Compound	Symmetry	Case	Functional	Remark	Ionization energy [eV]
BC2NSi2	Cmc2_1, orthorhombic	(310) surface	ML-r²SCAN+rVV10	-	5.53
ordered Ga0.25Al0.75P	Pmn2_1, orthorhombic	(014) surface	ML-DFT-r2SCAN	-	5.85
BaB4O7	Pmn21	(010) surface	ML-r²SCAN+rVV10	-	6.17
Be3CdSe4	P-43m, cubic	(110) surface	ML-DFT-r2SCAN	-	6.13
As6I2MgO18Sr3	P3, trigonal	(12-30) surface	ML-DFT-r2SCAN	-	6.37
In4O12Pb3	P-1, triclinic	(112) surface	ML-DFT-r2SCAN	-	6.96
InRbBr3	Fm-3m	(111) surface	ML-r²SCAN+rVV10	-	5.54
K2La2PaSe6	C2/m, monoclinic	(001) surface	ML-DFT-r2SCAN	-	1.76
Cs2NdYTe4	P2/m	(111) surface	ML-DFT-r2SCAN	4f levels left out	4.45
Al2SSi	Pna2_1, orthorhombic	(110) surface	ML-DFT-r2SCAN	-	5.00
CaIn2MgO5	Pbam, orthorhombic	(010) surface	ML-DFT-r2SCAN	-	5.99
FGaPt2Se5	C2/m, monoclinic	(111) surface	ML-r²SCAN+U	-	5.96
Sc2UO6	P2/c	(21-1) surface	ML-DFT-r2SCAN	-	6.94
Li2GdBiSe4	P2/m	(001) surface	ML-r²SCAN+rVV10	-	4.67
C6H8Cl4N4Pt	C2/c, monoclinic	(100) surface	ML-r²SCAN+rVV10	-	6.34
potassium tetrachlorogallate (KGaCl4)	Pnna, orthorhombic	(102) surface	ML-r²SCAN+rVV10	-	7.68
BeMgO2	I-42d, tetragonal	(100) surface	ML-DFT-r2SCAN	-	5.83
NaP	C2/c	(111) surface	ML-r²SCAN+rVV10	-	2.88
caesium tetrafluoroaluminate (CsAlF4)	P2_1/m, monoclinic	(001) surface	ML-r²SCAN+rVV10	-	6.71
BaZr(PO4)2	P-3m1	(01-12) surface	ML-DFT-r2SCAN	-	7.09
FeZn2Te3	Imm2	(100) surface	ML-r²SCAN+rVV10	-	5.10
SrTaNb2O6	P-1	(011) surface	ML-r²SCAN+rVV10	-	3.47
Ca2Ge3O8	C2/m, monoclinic	(100) surface	ML-r²SCAN+U+rVV10	-	3.57
CsLiCdSnTe4	I-4	(110) surface	ML-r²SCAN+rVV10	-	4.14